Output of a DFT surrogate for known or invented materials (not first-principles results):

When non-crystalline Hf<sub>0.62</sub>Mg<sub>0.17</sub>Zr<sub>0.15</sub>Si<sub>0.06</sub>O<sub>x</sub>N<sub>y</sub> (N/(N+O) = 0.1) is calculated with ML-r2SCAN+rVV10 (remark: a learned potential made the glass), the energy of formation ΔE<sub>f</sub> is -3.35 eV/atom.